Estimates for ideal, clean interfaces

film of Co2MnGe(100) [Fm-3m] on Mo2B(211) [I4/mcm]
functional: ML-r2SCAN+rVV10
work of separation: 4.93 J/m²

film of InI(010) [Cmcm] on Cu2ZnGeSe4(101) [I-42m]
functional: ML-r2SCAN+rVV10
work of separation: 0.62 J/m²

Pbam Ru5Si3(100) on Pm-3m TiTc(110)
functional: ML-r2SCAN+rVV10
work of separation: 4.97 J/m²

film of ZrRu(100) [Pm-3m] on SnO2(110) [P4_2/mnm]
functional: ML-r2SCAN+rVV10
remark: this method failed a lab check: work of separation
work of separation: 4.32 J/m²

film of PtAl(100) [P2_13] on PtCoO2(0001) [R-3m]
functional: ML-r2SCAN+rVV10
work of separation: 4.78 J/m²

Cr(110) on TiAl-ended Ti3AlC(001) (antiperovskite structure)
functional: ML-r2SCAN+rVV10
remark: this method has passed no lab check, and failed one on pairs that react
work of separation: 3.33 J/m²

film of B13C2(01-15) [R-3m] on Au(100) [Fm-3m]
functional: ML-r2SCAN+rVV10
work of separation: 2.59 J/m²

film of Bi2Ru2O7(111) [Fd-3m] on Ti5Si3(0001) [P6_3/mcm]
functional: ML-r2SCAN+rVV10
work of separation: 4.93 J/m²

film of NaN3(01-12) [R-3m] on Pb2OClF(010) [Cmme]
functional: ML-r2SCAN+rVV10
work of separation: 0.27 J/m²

P63/mmc Mg(10-10) on Pm-3m Ca3SnO(110)
functional: ML-r2SCAN+rVV10
remark: this method failed a lab check: work of separation
work of separation: 0.81 J/m²

film of LaOS(201) [Cmce] on SrS(100) [Fm-3m]
functional: ML-r2SCAN+rVV10
work of separation: 0.69 J/m²

film of Cr5B3(101) [I4/mcm] on YGe(001) [Cmcm]
functional: ML-r2SCAN+rVV10
work of separation: 3.04 J/m²

film of FePt(100) [P4/mmm] on Ge4As2Te7(0001) [R-3m]
functional: ML-r2SCAN+rVV10
remark: this method failed a lab check: work of separation
work of separation: 1.74 J/m²

Pm-3m TmAu(111) on F-43m ZnTe(111)B
functional: ML-r2SCAN+rVV10
remark: this method failed a lab check: work of separation
work of separation: 1.71 J/m²

film of TiC(100) [Fm-3m] on Nb4N5(001) [I4/m]
functional: ML-r2SCAN+rVV10
work of separation: 4.15 J/m²

Fm-3m ZrN(100) on P43212 Y2Ge2O7(001)
functional: ML-r2SCAN+rVV10
remark: this method failed a lab check: work of separation
work of separation: 1.79 J/m²

film of Pd2Si(0001) [P-62m] on PdCoO2(0001) [R-3m]
functional: ML-r2SCAN+rVV10
work of separation: 4.2 J/m²

V(110)/CoSi2(110)
functional: ML-r2SCAN+rVV10
remark: this method has passed no lab check, and failed one on pairs that react
work of separation: 4.64 J/m²

film of Ga(100) [Cmce] on Yb(100) [Fm-3m]
functional: ML-r2SCAN+rVV10
work of separation: 2.18 J/m²

film of MoO2(100) [P4_2/mnm] on Tc(0001) [P6_3/mmc]
functional: ML-r2SCAN+rVV10
work of separation: 3.28 J/m²

film of Hf5Al3N(0001) [P6_3/mcm] on Au(111) [Fm-3m]
functional: ML-r2SCAN+rVV10
work of separation: 3.43 J/m²

film of Al(110) [Fm-3m] on GaS(0001) [P6_3/mmc]
functional: ML-r2SCAN+rVV10
remark: this method failed a lab check: work of separation
work of separation: 0.31 J/m²

Y(0001)/N-terminated tungsten carbide-structured TaN(10−12)
functional: ML-r2SCAN+rVV10
remark: this method has passed no lab check, and failed one on pairs that react
work of separation: 3.93 J/m²

film of TiC(100) [Fm-3m] on FeGa3(001) [P4_2/mnm]
functional: ML-r2SCAN+rVV10
remark: this method failed a lab check: work of separation
work of separation: 2.13 J/m²

film of PdF4(110) [Fdd2] on SrMoO4(101) [I4_1/a]
functional: ML-r2SCAN+rVV10
work of separation: 0.72 J/m²

P63mc AlN(11-20) on I222 Ag2BaSnSe4(001)
functional: ML-r2SCAN+rVV10
work of separation: 0.86 J/m²

film of Mo2B(101) [I4/mcm] on Cu3VS4(110) [P-43m]
functional: ML-r2SCAN+rVV10
remark: this method failed a lab check: work of separation
work of separation: 2.98 J/m²

Ibam Ti6Ge5(011) on Fm-3m Pt(111)
functional: ML-r2SCAN+rVV10
work of separation: 4.94 J/m²

film of V3Ge(100) [Pm-3n] on SmRh(100) [Pm-3m]
functional: ML-r2SCAN+rVV10
work of separation: 4.62 J/m²

P-3m1 SrMg2N2(0001) on Pnma SnSe(100)
functional: ML-r2SCAN+rVV10
work of separation: 0.63 J/m²

Fd-3m ZrW2(110) on Cmcm Pd3S(001)
functional: ML-r2SCAN+rVV10
work of separation: 4.97 J/m²

film of NbB(111) [Cmcm] on Sc3InN(110) [Pm-3m]
functional: ML-r2SCAN+rVV10
work of separation: 2.79 J/m²